Crystal; Space group; Functional; Shear modulus [GPa]
tetragonal CsKO; P4/nmm, no. 129; ML-r2SCAN+rVV10; 9.4
trigonal Sr4Fe4AsAuO14; P321, no. 150; ML-r²SCAN; 37.8
cubic Hf6PtSn; Pm-3, no. 200; ML-r²SCAN; 57
monoclinic Zr3SnBi2; C2/m, no. 12; ML-r2SCAN+rVV10; 45.8
tetragonal Ba3Sr6Ga4Ag3Sn2; I4mm, no. 107; ML-r²SCAN; 16.4
orthorhombic Y8Zr3S3O22; Pnma, no. 62; ML-r²SCAN; 70
triclinic Ca3Mg2Pd; P1, no. 1; ML-r²SCAN; 13.7
orthorhombic C12H8Cl2N4Ni; Fdd2, no. 43; ML-r2SCAN+rVV10; 7.6